A fitted model's guesses for possibly hypothetical materials (not calculations)

film of TbAsO4(100) [I41/amd] on Y2Si2O7(110) [C2/m] / ML-r2SCAN+rVV10 with HSE06 band edges (remark: 4f levels left out) / Ev(TbAsO4) - Ev(Y2Si2O7) -0.59 eV
film of GdInO3(10-10) [P63cm] on CaI2(0001) [P-3m1] / ML-r2SCAN+rVV10 with HSE06 band edges (remark: 4f levels left out) / Ev(GdInO3) - Ev(CaI2) 0.76 eV
film of BaTiO3(11-20) [R3m] on La2SiO5(100) [P21/c] / ML-r2SCAN+rVV10 with HSE06 band edges / Ev(BaTiO3) - Ev(La2SiO5) -0.07 eV
film of YN(100) [Fm-3m] on TlF(100) [Pbcm] / ML-r2SCAN+rVV10 with HSE06 band edges / Ev(YN) - Ev(TlF) 2.46 eV
film of AlGaN2(100) [Pmc21] [wurtzite (11-20)] on CuBSe2(101) [I-42d] / ML-r2SCAN+rVV10 with HSE06 band edges / Ev(AlGaN2) - Ev(CuBSe2) -1.82 eV
film of RuAl2(111) [Fddd] on SrS2(112) [I4/mcm], fit 4 / ML-r2SCAN+rVV10 with HSE06 band edges / Ev(RuAl2) - Ev(SrS2) 1.57 eV
film of MgAs4(101) [P41212] on BaTe2(100) [I4/mcm], fit 2 / ML-r2SCAN+rVV10 with HSE06 band edges / Ev(MgAs4) - Ev(BaTe2) -0.50 eV
film of La2O2S(0001) [P-3m1] on SrGeO3(11-1) [C2/c] / ML-r2SCAN+rVV10 with HSE06 band edges / Ev(La2O2S) - Ev(SrGeO3) 2.10 eV